1. a-Zn₀.₈₆In₀.₀₇Sn₀.₀₇O₁.₁₀₅: ML-r2SCAN+rVV10 (remark: a learned potential made the glass) formation energy E_f -1.6 eV atom⁻¹